These calculated values have been blurred a little, so none is exact

[approximate HSE06] monoclinic hafnium(IV) oxide, pair made of yttrium replacing hafnium and a hydrogen interstitial defect: association energy (isolated defects minus complex) for Y_Hf′ + Hᵢ• -> (Y_Hf-Hᵢ)× = 0.32 eV